The following values are all machine-learning estimates of the named functional's results, rather than calculations or measurements. Some random noise has been added.

Going by surrogate r²SCAN, the separation energy per unit area (after relaxation, impurity kept on the side that minimizes the energy) for Tl(0001) on TaN-terminated Ta2N(11-21) with C at 8.8 atoms per nm² trapped beneath the film (remark: not checked against measurements) should be about 1.1 J m-2.
We consider the dopant-decorated vacancy Mg3V in diamond cubic Si (Fd-3m) with Mo at an interstitial site attached, for which the surrogate HSE sequential binding energy (energy with which the preformed neutral cluster holds one further neutral interstitial) is about 2.5 eV.
Based on surrogate HSE, the neutral-pair binding energy for a vacancy left by a missing S atom as a nearest neighbour of Ga on the W sublattice in WS2 monolayer is estimated at 1.6 eV.
Surrogate HSE | the (Nᵢ + Sr_Zn) complex in InGaZnO₄ (No. 10, chemically ordered alloy) | binding energy Eb (neutral pair from neutral constituents, energy cost of separating the pair) | about 0.4 eV
The binding energy (positive if they attract) (between neutral defects) for F on O's site next to P on O's site in Si2N2O (Cmc21), according to surrogate HSE, is about 3.6 eV.
As for a substitutional Y impurity neighboring a substitutional Mn impurity in diamond-cubic germanium (Fd-3m, No. 227), the pairing energy for neutral pair from neutral constituents (positive = bound) with surrogate HSE comes out at 1.5 eV.
This section concerns the complex formed by a H substitutional on N and a Bi substitutional on N in wurtzite gallium nitride (P6$_{3}$mc), whose association energy for neutral pair from neutral constituents (positive = bound) in surrogate HSE is about 1.0 eV.
Note that the surrogate r²SCAN work of separation (relaxed, with the impurity staying on whichever surface gives the lower energy) for Zr(0001) in contact with Hf-terminated HfB2(0001) across an interface containing 3.4 atoms of Zr per square nanometre (remark: not checked against measurements) is 3.9 J m-2.
The short answer is that the surrogate r2SCAN+rVV10 impurity-modified work of separation for Mo(110) on quartz-structured SiO2(0001) with H at 1 monolayer coverage where the two meet (remark: this method failed a lab check: a work of adhesion's change between two substrates) is about 0.4 J m-2.
With exchange and correlation described by surrogate r²SCAN, the work of separation after relaxation for the interface between Na(110) and C54-structured TiSi2(001) containing 9.2 atoms of F per square nanometre (remark: not checked against measurements) is 0.57 J m-2.
Property: total cluster binding energy; system: a dopant-vacancy complex of composition MgBi3V in diamond-cubic germanium (remark: all defects neutral); surrogate HSE value: 6.24 eV.
For a defect pair of a F interstitial and a S interstitial in antiferrodistortive strontium titanium trioxide, the surrogate HSE E_b (> 0 is attractive) for neutral defects is 1.4 eV.
For reference, the surrogate r²SCAN work of separation for an interface holding 6.9 N atoms per square nanometre between W(110) and La2SiO5(-101) (remark: not checked against measurements) is 0.8 J m-2.
With the surrogate HSE functional, the binding energy (positive if they attract) (between neutral defects) for the Al_Si-In_Ge complex in zincblende Si₀.₅Ge₀.₅ (chemically ordered alloy) works out to 0.4 eV.
For an overlayer of Pd(111) on ZnWO4(010) with 8.8e14 atoms/cm² of O at the buried interface (remark: this method failed a lab check: a work of adhesion's change between two substrates), the work of separation (relaxed, with the impurity staying on whichever surface gives the lower energy) at the surrogate r2SCAN+rVV10 level of theory is 0.3 J m-2.
[surrogate HSE] The binding energy (energy cost of separating the pair) for neutral defects for the F interstitial paired with an As-on-N substitution (Fᵢ–As(N)) in GaN is about 0.69 eV.
